Estimated by a model fitted to DFT

We ran estimated r2SCAN on Na migration by the vacancy mechanism in TiC in Fm-3m (rock-salt, on C's site, paired with a vacancy of C) and found that its kinetic barrier to long-range diffusion is 4.75 eV.

We ran ML-HSE06 on silicon on the oxygen site beside scandium on the hafnium site in HfZrO4 in Pc (an ordered alloy) and found that its binding energy of the pair in charge state +5 is 1.85 eV.

We ran ML-HSE06 on the 1NN complex of a vacant O site with Mo at a site normally held by Ga in β-Ga2O3 and found that its binding energy (positive if they attract) (Fermi level at the conduction band's bottom) is 0.4 eV.

We ran estimated HSE06 on interstitial Li next to interstitial Ni in cubic ZnSe and found that its pair binding energy for a Fermi level at the valence band's top is -0.68 eV.

When the Re_Hf-Li_i complex in monoclinic HfO2 is calculated with ML-predicted HSE06, the binding energy of the complex formed via Re_Hf(-2) + Li_i(+1) → Re_Hf–Li_i(-1) is 1.09 eV.

When As on O's site next to F on O's site in rock-salt MgO is calculated with estimated HSE06 (remark: shallow levels aren't counted), the (+3/+2) level measured from the valence band maximum is 0.82 eV.

We ran ML-estimated HSE06 on a nearest-neighbor pair of a Zr_Cd substitution and iodine in place of one tellurium atom in sphalerite-type CdTe and found that its charge-conserving binding energy for I_Te(+1) + Zr_Cd(0) → I_Te–Zr_Cd(+1) is 0.36 eV.

We ran estimated DFT-HSE06 on interstitial Cu next to interstitial vanadium (V, which isn't a vacancy) in HfSiO4 in I41/amd and found that its pairing energy for neutral defects (positive = bound) is 1.94 eV.

We ran ML-estimated HSE06 on Al on the Sn site next to Ca at a Sn site in rutile SnO2 and found that its energy released by the reaction Al_Sn(-1) + Ca_Sn(0) → Al_Sn–Ca_Sn(-1) is 0.9 eV.

When As_int, q = 0 in SiC (4H) is calculated with estimated HSE06, the migration barrier is 1.78 eV.

We ran ML-HSE06 on Ga substituting for Al in the first coordination shell of substitutional Ba on the Al site in theta-Al2O3 in C2/m (remark: shallow levels aren't counted) and found that its +2/+1 thermodynamic level (from VBM) is 0.03 eV.

We ran estimated HSE06 on the In_Ga-O_P pair in 3C-GaP and found that its fixed-charge binding energy for In_Ga(0) + O_P(-1) → In_Ga–O_P(-1) is 0.63 eV.